Machine-learning estimates, not calculations

{"compound": "hafnon, HfSiO4", "system": "Cd on Hf's site next to Fe on Si's site", "method": "ML-HSE06", "remark": "shallow levels aren't counted", "-2/-3 ionization level above the VBM [eV]": 2.68}
{"compound": "4H-SiC", "system": "Co_Si–V_Si complex carrying total charge +2", "method": "ML-HSE06", "diffusion barrier [eV]": 5.4}
{"compound": "cubic BAs", "system": "Si on B's site next to interstitial Cl", "method": "estimated HSE06", "remark": "shallow levels aren't counted", "transition level above valence band (+2/+1) [eV]": 0.43}
{"compound": "monoclinic ZrO2", "system": "Ag_Zr-In_Zr complex", "method": "ML-predicted HSE06", "charge-neutral pair binding energy [eV]": 0.85}